# Approximate values from a learned model (not calculations)

ML-r²SCAN+rVV10 run on Cs3Au7 in Cmmm, no. 65, (151) slab finished: electron work function = 2.80 eV